Task: estimate the ML-r2SCAN result for Fe9Cu5NiAg [Imm2].
Answer: plasmonic quality −ε1/ε2 at 633 nm 0.34

Q: What does ML-r2SCAN+rVV10 give for Sn8IrTe4S3 [R-3m]?
A: The plasmonic quality −ε1/ε2 at 633 nm is 0.00.

Task: estimate the ML-r2SCAN result for Ni4Cu3Ag [P4/mmm].
Answer: plasmonic quality −ε1/ε2 at 633 nm 0.60

Q: What does ML-r2SCAN give for TiRh2Cu [P42/mmc]?
A: The plasmonic quality −ε1/ε2 at 633 nm is 0.00.

Task: estimate the ML-r2SCAN result for Ba2Sr8In [C2/m].
Answer: plasmonic quality −ε1/ε2 at 633 nm 0.83

Q: What does ML-r2SCAN give for Sr2MgAu3Sb4 [P-4m2]?
A: The plasmonic quality −ε1/ε2 at 633 nm is 0.00.

Task: estimate the ML-r2SCAN result for Sr4GaAl3 [Pmm2].
Answer: plasmonic quality −ε1/ε2 at 633 nm 0.18

Task: estimate the ML-r2SCAN result for Mg2Ni4PtAu3 [C2/m].
Answer: plasmonic quality −ε1/ε2 at 633 nm 0.38

Q: What does ML-r2SCAN give for ordered Sr2.5Ca2.5LiCo6 [Pmc21]?
A: The plasmonic quality −ε1/ε2 at 633 nm is 0.08.

Q: What does ML-r2SCAN give for ScZnIrPd [F-43m]?
A: The plasmonic quality −ε1/ε2 at 633 nm is 0.51.

Task: estimate the ML-r2SCAN result for BaCo2C2 [I4/mmm].
Answer: plasmonic quality −ε1/ε2 at 633 nm 0.06

Q: What does ML-r2SCAN give for Fe5C [Cmmm]?
A: The plasmonic quality −ε1/ε2 at 633 nm is 0.05.

Q: What does ML-r2SCAN give for Ba5As4Sn [P4/mmm]?
A: The plasmonic quality −ε1/ε2 at 633 nm is 0.01.

Q: What does ML-r2SCAN give for Li2ZnGe [Fm-3m]?
A: The plasmonic quality −ε1/ε2 at 633 nm is 0.11.

Q: What does ML-r2SCAN give for NiAu6Mg5 [Immm]?
A: The plasmonic quality −ε1/ε2 at 633 nm is 1.12.

Task: estimate the ML-r2SCAN result for Ca8AuSb2 [C2/m].
Answer: plasmonic quality −ε1/ε2 at 633 nm 0.13

Task: estimate the ML-r2SCAN result for Au7Sn [Fm-3m].
Answer: plasmonic quality −ε1/ε2 at 633 nm 1.44

Task: estimate the ML-r2SCAN result for Sr3Pd6IrB2 [R-3m].
Answer: plasmonic quality −ε1/ε2 at 633 nm 0.13

Task: estimate the ML-r2SCAN result for Mg10Pd2RuRh7 [Ibam].
Answer: plasmonic quality −ε1/ε2 at 633 nm 0.53

Q: What does ML-r2SCAN give for Cu6VP5 [Immm]?
A: The plasmonic quality −ε1/ε2 at 633 nm is 0.14.

Task: estimate the ML-r2SCAN result for Mg6ZnGa2 [P-62m].
Answer: plasmonic quality −ε1/ε2 at 633 nm 0.91

Task: estimate the ML-r2SCAN result for Pd5FeCu [P4/mmm].
Answer: plasmonic quality −ε1/ε2 at 633 nm 0.45

Task: estimate the ML-r2SCAN result for HfMg3Ga6Rh10 [P63/mmc].
Answer: plasmonic quality −ε1/ε2 at 633 nm 0.09

Task: estimate the ML-r2SCAN result for LaMnRuP2 [Cmmm].
Answer: plasmonic quality −ε1/ε2 at 633 nm 0.01

Task: estimate the ML-r2SCAN result for Sr14Ga42Pd7PtRh8 [R-3m].
Answer: plasmonic quality −ε1/ε2 at 633 nm 0.12

Q: What does ML-r2SCAN give for BaNi13 [Fm-3c]?
A: The plasmonic quality −ε1/ε2 at 633 nm is 0.42.

Task: estimate the ML-r2SCAN result for Zn2Ag3Hf4 [C2/m].
Answer: plasmonic quality −ε1/ε2 at 633 nm 0.16

Task: estimate the ML-r2SCAN result for Rh5AgSn2 [I41/amd].
Answer: plasmonic quality −ε1/ε2 at 633 nm 0.29

Task: estimate the ML-r2SCAN result for ordered V7W0.5Mo0.5 [R-3c].
Answer: plasmonic quality −ε1/ε2 at 633 nm 0.02

Task: estimate the ML-r2SCAN result for Ca2AgHf8 [P4/mmm].
Answer: plasmonic quality −ε1/ε2 at 633 nm 0.20

Q: What does ML-r2SCAN give for YbRhIn5 [P4/mmm]?
A: The plasmonic quality −ε1/ε2 at 633 nm is 0.25.

Q: What does ML-r2SCAN give for Ta4NiGe [I422]?
A: The plasmonic quality −ε1/ε2 at 633 nm is 0.00.